Estimated by a model fitted to DFT

| formula | method | remark | result |
|---|---|---|---|
| F-43m InSb (111)A covered by I4/mmm WSi2 (110) | surrogate r2SCAN+rVV10 | this method failed a lab check: work of separation | work of separation per unit area 1.67 J/m^2 |
| C2/m CoGe (001) covered by I4/mmm Gd2BiO2 (101) | surrogate r2SCAN+rVV10 | - | work of separation per unit area 2.03 J/m^2 |
| Pm-3m FeNi3 (111) covered by P6_3/mmc Re (0001) | surrogate r2SCAN+rVV10 | - | work of separation per unit area 4.89 J/m^2 |
| Pnma Cr3C(001) on Pnma NiGe(001) | surrogate r2SCAN+rVV10 | - | work of separation per unit area 4.6 J/m^2 |
| P63/mmc Re(10-10) on Pnma Ca2Ge(100) | surrogate r2SCAN+rVV10 | this method failed a lab check: work of separation | work of separation per unit area 1.86 J/m^2 |
| P4_32_12 Cu2S (101) covered by P4/nmm AgLaOS (001) | surrogate r2SCAN+rVV10 | - | work of separation per unit area 1.34 J/m^2 |
| Fd-3m Si (110) covered by I-42d ZnSiAs2 (100) | surrogate r2SCAN+rVV10 | - | work of separation per unit area 1.56 J/m^2 |
| R-3m PtCoO2 (0001) covered by Fd-3m LaNi2 (111) | surrogate r2SCAN+rVV10 | - | work of separation per unit area 4.72 J/m^2 |
| R-3m SrCN2 (01-12) covered by P4/mbm YB4 (100) | surrogate r2SCAN+rVV10 | this method failed a lab check: work of separation | work of separation per unit area 1.22 J/m^2 |
| I-42d AgInS2 (110) covered by Pnma Sb2Se3 (101) | surrogate r2SCAN+rVV10 | - | work of separation per unit area 0.34 J/m^2 |
| Pm-3m Ni3Si (110) covered by Fm-3m Ir (100) | surrogate r2SCAN+rVV10 | - | work of separation per unit area 4.99 J/m^2 |
| F-43m AlP (110) covered by I4/mmm Rb2HgO2 (110) | surrogate r2SCAN+rVV10 | - | work of separation per unit area 0.96 J/m^2 |
| I-42d CuBSe2 (110) covered by I-42d AgGaTe2 (103) | surrogate r2SCAN+rVV10 | - | work of separation per unit area 0.43 J/m^2 |
| P63/mcm Zr5Al3C(10-10) on Pm-3m TlCl(100) | surrogate r2SCAN+rVV10 | this method failed a lab check: work of separation | work of separation per unit area 0.64 J/m^2 |
| La (111)–YSi (111) interface | surrogate r2SCAN+rVV10 | this method has passed no lab check, and failed one on pairs that react | interface separation energy 1.96 J/m^2 |
| Fm-3m AgBr(100) on Pm-3m KZnF3(100) | surrogate r2SCAN+rVV10 | - | work of separation per unit area 0.69 J/m^2 |
| Pm-3m ScPt3 (111) covered by P6_3/mmc Ru (10-11) | surrogate r2SCAN+rVV10 | - | work of separation per unit area 4.79 J/m^2 |
| P-6m2 LiPd(10-10) on R-3m NaRhO2(10-14) | surrogate r2SCAN+rVV10 | this method failed a lab check: work of separation | work of separation per unit area 1.74 J/m^2 |
| F-43m CuI (110) covered by C2/c LiTa3O8 (110) | surrogate r2SCAN+rVV10 | - | work of separation per unit area 0.33 J/m^2 |
| P4/nmm AgLaOS (102) covered by F-43m AlAs (100) | surrogate r2SCAN+rVV10 | - | work of separation per unit area 1.48 J/m^2 |
| Cmcm ZrGe2 (021) covered by Fm-3m Ni (100) | surrogate r2SCAN+rVV10 | - | work of separation per unit area 3.13 J/m^2 |
| R-3m Y2C (10-14) covered by I4/mcm Co2B (110) | surrogate r2SCAN+rVV10 | - | work of separation per unit area 3.83 J/m^2 |
| Im-3m Mo (111) covered by I4/mcm Cr5B3 (001) | surrogate r2SCAN+rVV10 | - | work of separation per unit area 5.39 J/m^2 |
| I4/mmm Ba2ZnN2 (101) covered by I4/mmm MoSi2 (001) | surrogate r2SCAN+rVV10 | this method failed a lab check: work of separation | work of separation per unit area 0.67 J/m^2 |
| P6_3/mmc TlInS2 (0001) covered by P6_3/mmc Hf2S (0001) | surrogate r2SCAN+rVV10 | this method failed a lab check: work of separation | work of separation per unit area 0.83 J/m^2 |
| I4/mcm Ta5Si3 (101) covered by P2_1/c MoO2 (100) | surrogate r2SCAN+rVV10 | - | work of separation per unit area 2.91 J/m^2 |
| Fm-3m Ni(111) on R-3 CrBr3(0001) | surrogate r2SCAN+rVV10 | this method failed a lab check: work of separation | work of separation per unit area 0.44 J/m^2 |
| I-42d MgSiAs2 (101) covered by Pm-3m CsCl (110) | surrogate r2SCAN+rVV10 | - | work of separation per unit area 0.55 J/m^2 |
| P6_3mc InN (0001)B covered by I4/mmm Ba2ZrS4 (001) | surrogate r2SCAN+rVV10 | - | work of separation per unit area 1.28 J/m^2 |
| I4/mcm KInTe2 (100) covered by Pnma PbCl2 (001) | surrogate r2SCAN+rVV10 | - | work of separation per unit area 0.4 J/m^2 |
| Pm-3m TiRe(110) on Pm-3m BaMoO3(100) | surrogate r2SCAN+rVV10 | - | work of separation per unit area 3.36 J/m^2 |
| P2/c YTaO4 (001) covered by P2_13 RuSi (100) | surrogate r2SCAN+rVV10 | - | work of separation per unit area 1.14 J/m^2 |